Estimates for ideal, clean interfaces

At the ML-estimated r2SCAN+rVV10 level, Pbcn Rh2S3(010) on F-43m AlSb(110) shows a work of separation of 1.67 J/m². At the ML-estimated r2SCAN+rVV10 level, a film of CoPt (100) on MgF₂ (110) (remark: this method failed a lab check: work of separation) shows a work of separation of 0.62 J/m². At the ML-estimated r2SCAN+rVV10 level, Fm-3m Co2MnGe(100) on P6/mmm LaCu2(10-11) shows a work of separation of 3.31 J/m². According to ML-estimated r2SCAN+rVV10, Pnma PdGe(101) on Pm-3m Ni3Ge(100) has a work of separation of 4.28 J/m². At the ML-estimated r2SCAN+rVV10 level, Cmcm SrSn(010) on P63/mmc Ti3SiC2(0001) shows a work of separation of 1.79 J/m². At the ML-estimated r2SCAN+rVV10 level, a film of LiCl (100) on monoclinic HfZrO₄ (001) [ferroelectric hafnia (100)] shows a work of separation of 1.1 J/m². According to ML-estimated r2SCAN+rVV10, a film of IrSi (010) on TiTe₂ (0001) has a work of separation of 1.15 J/m². According to ML-estimated r2SCAN+rVV10, I4/mmm MoSi2(001) on F-43m CdS(100) (remark: this method failed a lab check: work of separation) has a work of separation of 1 J/m². At the ML-estimated r2SCAN+rVV10 level, a film of TaC (100) on LaZn₅ (101̄0) shows a work of separation of 1.84 J/m². According to ML-estimated r2SCAN+rVV10, a film of WTe₂ (001) on ZrGeO₄ (112) (remark: this method failed a lab check: work of separation) has a work of separation of 0.46 J/m². According to ML-estimated r2SCAN+rVV10, a film of LuN (100) on Na₂HgO₂ (110) has a work of separation of 1.01 J/m². At the ML-estimated r2SCAN+rVV10 level, a film of CuGaS₂ (110) on YAlO₃ (100) shows a work of separation of 1.4 J/m².